Predictions of a model fitted to DFT for known or invented materials (not calculations).

| Compound | Space group | Functional | Result |
|---|---|---|---|
| Hg$_{3}$Ba$_{9}$Po$_{6}$Se$_{4}$O$_{2}$ | #71 | ML-r²SCAN+rVV10 shifted to the HSE06 gap | static electronic birefringence 0.227 |
| ZnTe/MgTe on Cd0.375Mg0.625Te(001) | - | ML-HSE06 with spin–orbit coupling | estimated bandgap of the second layer 2.95 eV |